Rough figures, taken from calculations and perturbed at random

[approximate HSE06 hybrid DFT] monoclinic HfO2 (space group P21/c), Sr–Ta complex (SrHf–TaHf): transition level above valence band (-2/-3) = 5.58 eV
[approximate HSE06 hybrid DFT] corundum (Al2O3), Y–Zn complex (YAl–ZnAl): transition level above valence band (+2/+1) = -0.05 eV
[approximate HSE06 hybrid DFT] quartz (SiO2) (space group P3221), As–H complex (As_Si–H_i): transition level above valence band (0/-2) = 6.89 eV
[approximate HSE06 hybrid DFT] wurtzite AlN, Ge–Zr complex (GeAl–ZrAl): transition level above valence band (+2/0) = 4.29 eV
[approximate HSE06 hybrid DFT] zinc-blende GaAs (space group F-43m), O on As's site next to Si on Ga's site: transition level above valence band (+2/0) = 0.75 eV
[approximate HSE06 hybrid DFT] monoclinic ZrO2 (space group P21/c), Ca on Zr's site next to Nb on Zr's site: transition level above valence band (-2/-3) = 4.74 eV